Estimates from a network trained on simulations for materials that may not exist

Task: estimate the ML-r²SCAN result for the (11-1) face of Mn2SiO5 [C2/c].
Answer: ionization potential 6.35 eV

Task: estimate the ML-r2SCAN+rVV10 result for the (010) face of H15C15N5O4 [P-1].
Answer: ionization potential 5.27 eV

Q: What does ML-r²SCAN give for the (010) surface of ZrMnO4 [Cmmm]?
A: The ionization potential is 7.21 eV.

Task: estimate the ML-r²SCAN result for the (100) surface of Na2Ti2O5 [C2/m].
Answer: ionization potential 5.30 eV